Machine-learning estimates, not calculations

Formula; Theory; Remark; Interfacial work of separation [J m-2]
Rh(001) on a WSi2(101) substrate; estimated r2SCAN+rVV10; this method has passed no lab check, and failed one on pairs that react; 5.03
CuAl(001) deposited on Cs2O(10-14); estimated r2SCAN+rVV10; this method failed a lab check: work of separation; 0.94
NbSe3(10-1) deposited on PdCu3(110); estimated r2SCAN+rVV10; -; 1.28
Mo3Ga(111) deposited on CaZn2P2(0001); estimated r2SCAN+rVV10; this method failed a lab check: work of separation; 3.17
LaPb3(110) deposited on In(001); estimated r2SCAN+rVV10; -; 1.29
Nb2GaC(0001) deposited on LaSn3(111); estimated r2SCAN+rVV10; -; 3.15
KI(110) deposited on AlGaAs2(112) [zincblende (110)]; estimated r2SCAN+rVV10; -; 0.3
ScSi(010) deposited on Cu3Al(100); estimated r2SCAN+rVV10; -; 2.28
Mo2C(111) deposited on W2C(010); estimated r2SCAN+rVV10; -; 5.25
LaMg3(111) deposited on NiSi2(110); estimated r2SCAN+rVV10; -; 2.36
TaSb2(20-1) deposited on Te(10-10); estimated r2SCAN+rVV10; this method failed a lab check: work of separation; 0.52
PtGe(001) deposited on Ir(100); estimated r2SCAN+rVV10; -; 3.73
Cd(0001) on a Hf-terminated SrHfO3(101) substrate; estimated r2SCAN+rVV10; this method failed a lab check: a work of adhesion's change between two substrates; 0.69
FePt(100) deposited on PrHg(110); estimated r2SCAN+rVV10; -; 3.57
MoN(10-11) deposited on FePt(100); estimated r2SCAN+rVV10; -; 4.51
Ni(001) on a PtCoO2(11−20) substrate; estimated r2SCAN+rVV10; this method has passed no lab check, and failed one on pairs that react; 3.15